| Formula | Symmetry | Case | Functional | Remark | Result |
|---|---|---|---|---|---|
| W2Ir7Sb | I4/mmm | - | ML-DFT-r2SCAN | - | E_form -0.21 eV per atom |
| tetragonal barium difluoride | P42/mnm, tetragonal | (100) surface plane, from the bulk band edges | ML-r2SCAN+U | - | IP 8.01 eV |
| Th2Se5 | Pbcn | Cl on Se's site | ML-r2SCAN with HSE06 band edges | further charges may be stable | (+/0) thermodynamic transition level above the valence band edge 1.36 eV |
| Co13Au2 | Fm-3m | (111) surface | ML-DFT-r2SCAN | - | surface formation energy 1.90 J/m² |
| In4Se5S | Imma | neutral S vacancy, S-rich | ML-r2SCAN+rVV10 | - | defect formation energy 2.09 eV |
| tetragonal Ba6ZnIn4GaIr2 | I4/mmm, tetragonal | - | ML-DFT-r2SCAN | - | unscreened plasma frequency 2.28 eV |
| bilayer of SbSiS3 | - | - | ML-r2SCAN+rVV10 | this method failed a lab check | work of separation W_sep 0.261 J/m² |
| Mo3S4 on a β-Ga2O3(001) substrate | - | - | ML-r2SCAN with HSE06 band edges | this method failed a lab check | φBn 0.75 eV |
| interface of Sr0.5Pb0.5Ti0.25Ge0.75O3 with Sr0.5Pb0.5TiO3, strained to AgTaO3 (001) | - | - | an ML model of a dielectric-dependent hybrid + spin-orbit coupling | this method failed a lab check | valence band offset of Sr0.5Pb0.5Ti0.25Ge0.75O3 with respect to Sr0.5Pb0.5TiO3 -0.28 eV |
| monoclinic CaYbBi4 | P21/c, monoclinic | (10-2) surface plane | ML-r2SCAN+rVV10 | - | surface formation energy 0.59 J/m² |
| orthorhombic Cd3Te2S | Imm2, orthorhombic | - | ML-DFT-HSE06 | - | high-frequency dielectric constant ε∞ 6.58 |
| Sc3Nb3GeS3 | Pmmn | (001) surface | ML-RPBE | - | ΔE_O (RPBE) -0.70 eV |
| rhombohedral Ag6PtF12 | R-3, rhombohedral | - | ML-DFT-r2SCAN | - | electrical resistivity at 300 K 157 micro-ohm cm |
| tetragonal N2AsP | I-42d, tetragonal | - | ML-r2SCANh | - | E_form 0.02 eV per atom |
| monolayer MoSe2 on Cu(111) | - | - | ML-r2SCAN+rVV10 | - | unrelaxed work of adhesion 0.91 J/m² |
| cubic Y2GaNb | P4332, cubic | - | ML-DFT-r2SCAN | - | bulk modulus 73 GPa |